Estimated by a model fitted to DFT

{"formula": "tetragonal TeO2(101) on tetragonal LaOCl(001)", "xc": "ML-r²SCAN+rVV10", "work of separation [J/m2]": 0.29}
{"formula": "rhombohedral KTbS2(10-14) on tetragonal SnO2(101)", "xc": "ML-r²SCAN+rVV10", "work of separation [J/m2]": 0.83}
{"formula": "tetragonal FeNi(001) on bcc Cs(100)", "xc": "ML-r²SCAN+rVV10", "work of separation [J/m2]": 0.81}
{"formula": "tetragonal PdHg(101) on cubic YPo(100)", "xc": "ML-r²SCAN+rVV10", "work of separation [J/m2]": 1.56}
{"formula": "fcc Al(100) on CsCl-type TbZn(111)", "xc": "ML-r²SCAN+rVV10", "work of separation [J/m2]": 2.28}
{"formula": "F-43m BN(110) on Im-3 CoSb3(110)", "xc": "ML-r²SCAN+rVV10", "work of separation [J/m2]": 0.9}
{"formula": "tetragonal TiAl3(112) on B2 TiRe(110)", "xc": "ML-r²SCAN+rVV10", "work of separation [J/m2]": 4.78}
{"formula": "B2 ErMg(110) on sulvanite-type Cu3VSe4(110)", "xc": "ML-r²SCAN+rVV10", "remark": "this method failed a lab check: work of separation", "work of separation [J/m2]": 2.15}
{"formula": "tetragonal MnAl(001) on C15 YPt2(111)", "xc": "ML-r²SCAN+rVV10", "work of separation [J/m2]": 3.57}
{"formula": "CrB-type NiB(110) on orthorhombic CoB(210)", "xc": "ML-r²SCAN+rVV10", "work of separation [J/m2]": 3.6}
{"formula": "Pd(001)/LiCl(110) stack", "xc": "ML-r²SCAN+rVV10", "remark": "this method failed a lab check: a work of adhesion's change between two substrates", "work of separation [J/m2]": 0.76}
{"formula": "Fm-3m HfO2(110) on Pnma YAlO3(100)", "xc": "ML-r²SCAN+rVV10", "work of separation [J/m2]": 2.45}